These calculated values have been blurred a little, so none is exact

| crystal | space group | system | method | result |
|---|---|---|---|---|
| monoclinic HfO2 | P21/c | complex of a Si_Hf substitution and a Ta_Hf substitution | approximate HSE06 | transition level for +2/+1 relative to the VBM 0.6 eV |
| diamond cubic Si | Fd-3m | P_Si-V_Si pair | approximate HSE06 | 0/-1 level relative to the VBM 0.89 eV |